compound	functional	remark	n-type Schottky barrier height [eV]
Eu on ZnO(000-1)	ML-r2SCAN with HSE06 band edges	this method failed a lab check	-0.11
La/ZnO(0001) Schottky junction	ML-r2SCAN with HSE06 band edges	this method failed a lab check	-0.10
NiZn on CdSe(0001)	ML-r2SCAN with HSE06 band edges	this method failed a lab check	-0.18
Ni₂In/4H-SiC(0001̄) Schottky junction	ML-r2SCAN with HSE06 band edges	this method failed a lab check	1.36
LaZn/3C-SiC(110) Schottky junction	ML-r2SCAN with HSE06 band edges	this method failed a lab check	0.69
ZrFe2 on Ge(001)	ML-r2SCAN with HSE06 band edges	this method failed a lab check	0.39
YS/diamond(100) Schottky junction	ML-r2SCAN with HSE06 band edges	this method failed a lab check	4.53
VB2 on Si(110)	ML-r2SCAN with HSE06 band edges	this method failed a lab check	0.50
NbIr on AlN(000-1)	ML-r2SCAN with HSE06 band edges	this method failed a lab check	2.22
Ti2Ga3 on 4H-SiC(0001)	ML-r2SCAN with HSE06 band edges	this method failed a lab check	0.98
HfIr₃/Ga₂AsP(110) Schottky junction	ML-r2SCAN with HSE06 band edges	this method failed a lab check	0.93
Nb₃Pt/Si(111) Schottky junction	ML-r2SCAN with HSE06 band edges	this method failed a lab check	0.42
Rh2Si on O-terminated diamond(001)	ML-r2SCAN with HSE06 band edges	this method failed a lab check	3.14
Au₂Bi/6H-SiC(0001) Schottky junction	ML-r2SCAN with HSE06 band edges	this method failed a lab check	1.28
Ag₃Sn/diamond(111) Schottky junction	ML-r2SCAN with HSE06 band edges	this method failed a lab check	4.03
Os/diamond(100) Schottky junction	ML-r2SCAN with HSE06 band edges	this method failed a lab check	4.43